Estimates for ideal, clean interfaces

Q: What does estimated r2SCAN+rVV10 give for Ba₂SnO₄(001) [I4/mmm] with a FeRh(110) [Pm-3m] overlayer (remark: this method failed a lab check: work of separation)?
A: The separation work is 1.2 J/m².

Task: estimate the estimated r2SCAN+rVV10 result for P6/mmm VB2(10-12) on R-3c Ni3C(10-14).
Answer: separation work 4.6 J/m²

Q: What does estimated r2SCAN+rVV10 give for Ca₂ZnN₂(110) [I4/mmm] with a CaMoO₄(101) [I4₁/a] overlayer?
A: The separation work is 1.1 J/m².

Task: estimate the estimated r2SCAN+rVV10 result for Fm-3m Ag(110) on R-3m YOF(0001) (remark: this method failed a lab check: work of separation).
Answer: separation work 0.5 J/m²

Task: estimate the estimated r2SCAN+rVV10 result for GaAs(110) [F-43m] with a Pt(111) [Fm-3m] overlayer (remark: this method failed a lab check: work of separation).
Answer: separation work 2.6 J/m²

Q: What does estimated r2SCAN+rVV10 give for LaCuO₂(01-12) [R-3m] with a V₂AlC(0001) [P6₃/mmc] overlayer (remark: this method failed a lab check: work of separation)?
A: The separation work is 2.7 J/m².

Q: What does estimated r2SCAN+rVV10 give for CoSi(100) [P2₁3] with a Sc₃InN(100) [Pm-3m] overlayer?
A: The separation work is 3.7 J/m².

Task: estimate the estimated r2SCAN+rVV10 result for GaN(110) [F-43m] with a HfW₂(110) [Fd-3m] overlayer (remark: this method failed a lab check: work of separation).
Answer: separation work 4 J/m²

Task: estimate the estimated r2SCAN+rVV10 result for the Ir(111)/Ti₂N(101) interface (remark: this method has passed no lab check, and failed one on pairs that react).
Answer: ideal work of separation (W_sep) 4.3 J/m²

Q: What does estimated r2SCAN+rVV10 give for P4/mbm Ta3B2(111) on P42/mnm RuO2(101)?
A: The separation work is 4.8 J/m².

Q: What does estimated r2SCAN+rVV10 give for RbF(100) [Fm-3m] with a NaInSe₂(10-14) [R-3m] overlayer?
A: The separation work is 0.4 J/m².

Q: What does estimated r2SCAN+rVV10 give for C2/m MnPS3(001) on P42/nmc HgI2(001)?
A: The separation work is 0.2 J/m².